Estimates from a network trained on simulations for materials that may not exist (not simulated directly).

crystal	space group	method	remark	result
CuPd(110)/β-silicon nitride-structured Si3N4(10−10)	-	ML-r2SCAN+rVV10 with HSE06 band edges	-	electron barrier height 3.90 eV
rhombohedral CrBr3(0001)/orthorhombic PdF4(100), lattice match 2	-	ML-r2SCAN+rVV10	this method failed a lab check	separation work 0.34 J/m²
Fm-3m Cu(111) on Pna21 MgGeN2(010), fit 3	-	ML-r2SCAN+rVV10 with HSE06 band edges	this method failed a lab check	electron barrier height 1.91 eV
cubic PbSe(110)/monoclinic BiVO4(11-1) heterointerface	-	ML-r2SCAN+rVV10 with HSE06 band edges	-	E_v(film) - E_v(substrate) 2.27 eV
Rh6Pd13CuHf2Y2	P-3m1	ML-r2SCAN	-	formation energy per atom -0.51 eV per atom
Mn3MgTe4	I2_13	ML-r2SCAN+rVV10	-	CBM effective mass 2.42 m₀
Hf3CuBa16O24	P-1	ML-r2SCAN	-	CBM effective mass 13.7 m₀
TaFe2Te3 (2L)	-	ML-r2SCAN+rVV10	this method failed a lab check	interfacial work of separation 0.340 J/m²
amorphous scandium lanthanum silicon oxide (Sc0.36La0.37Si0.27O1.635)	-	ML-r2SCAN	a learned potential made the glass	formation energy -3.47 eV per atom
Be4In3YO10	P1	ML-r2SCAN	-	static dielectric constant 13.4
ZnS0.75Se0.25/GaAs0.1875P0.8125 on Zn0.25Mg0.75S(110)	-	ML-HSE06 + spin-orbit coupling	this method failed a lab check	E_v(first layer) - E_v(second layer) -1.03 eV
amorphous Ge24Sb12S38Se26	-	ML-r2SCAN+rVV10	a learned potential made the glass	Young's modulus E 17.2 GPa